Rough figures, taken from calculations and perturbed at random.

In the case of F on S's site next to Se on S's site in 2H-MoS2 (P63/mmc), the lowest energy found at a separation of 4.44 Å relative to the nearest-neighbor pair (charge state +1) from approximate DFT-r2SCAN is -0.05 eV.
Going by approximate DFT-HSE06, the energy barrier for three-dimensional migration for Al migration by the vacancy mechanism in Si (Fd-3m, diamond-cubic, on Si's site, paired with a vacancy of Si, charge -1) (remark: In r2SCAN, at the lowest form, the triplet lies only +0.06 eV from the closed shell before it relaxes, and it has a path only in the smaller cell) should be about 1.43 eV.
The entry for the $\mathrm{N_{O}}$-$\mathrm{N_{O}}$ complex in InGaZnO$_4$ (P2/m, #10, alloy with ordered site occupancy) records the approximate DFT-HSE06 metastable E$_c$ − ε(0/+) as 1.07 eV.
System: substitutional Sn on Ge or Si sites at the Ge/Si$_{0.25}$Ge$_{0.75}$(001) interface (areal density 1.59 × 10¹⁴ cm⁻²) (remark: the alloy is an ordered stand-in); functional: approximate DFT-HSE06; impurity segregation energy (interface minus bulk Si$_{0.25}$Ge$_{0.75}$): 0.10 eV.
In the approximate r²SCAN+rVV10 description of cubic CdS (110)/cubic KMgF$_3$ (100), the work of separation W$_{sep}$ is 1.10 J/m2.
The value we adopt for the approximate DFT-HSE06 impurity segregation energy (interface minus bulk GaAs) of Al$_{0.5}$Ga$_{0.5}$As on (001) GaAs with Te substitution for As at the interface (areal density 1.56 × 10¹⁴ cm⁻²) is 0.1 eV.
In approximate PBE0, the ε(4+/5+) − E$_v$ associated with N on O's site next to Si on Hf's site in HfSiO4 (I41/amd) (remark: N_O–Si_Hf(+5) may not be converged; N_O–Si_Hf(+4) may not be converged) is 1.23 eV.
Applied to a vertical In2Se3-oct/Bi$_2$Te$_2$S heterostructure of monolayers, approximate r²SCAN+rVV10 with HSE06 band edges gives the conduction band step from Bi$_2$Te$_2$S to In$_2$Se$_3$-oct as about -0.2 eV.
[approximate DFT-r2SCAN] The ΔE$_{seg}$ (deepest site) for Ta in W at 650 K is -0.28 eV.
With the approximate r²SCAN+rVV10 with HSE06 band edges functional, the Schottky barrier to the conduction band for a film of CsCl-type PrCd (100) on tetragonal AlInAs$_2$ (001) [zincblende (100)] (remark: this method failed a lab check: a barrier's change between two metals on one substrate; 4f levels left out) works out to 0.20 eV.
With exchange and correlation described by approximate DFT-r2SCAN, the migration energy for two-dimensional diffusion in the (0 0 1) plane for $\mathrm{Ga_{i}}$ diffusion in hexagonal BN (q = +1) is about 0.31 eV.
Method: approximate r²SCAN+rVV10 with HSE06 band edges; property: Schottky barrier to the conduction band; structure: a film of 1T'-MoTe$_2$ (001) on orthorhombic YF$_3$ (010) (remark: this method failed a lab check: a barrier's change between two metals on one substrate); value: 4.1 eV.
Q: What is the approximate DFT-r2SCAN migration energy for two-dimensional diffusion in the (0 0 1) plane for S migration by the vacancy mechanism in ZnO (P63mc, wurtzite, on O's site, paired with a vacancy of O, charge 0) (remark: In r2SCAN, at the highest saddle, a mostly filled level lies 0.18 eV above the host's conduction edge, so with that method's gap the defect may not hold this charge there)? A: about 2.41 eV.
